Machine-learning estimates, not calculations

{"formula": "cubic In2O3", "case": "Y in place of one In atom beside Be in place of one In atom", "xc": "estimated HSE06", "complex binding energy, Be_In(0) + Y_In(0) → Be_In–Y_In(0) [eV]": 0.28}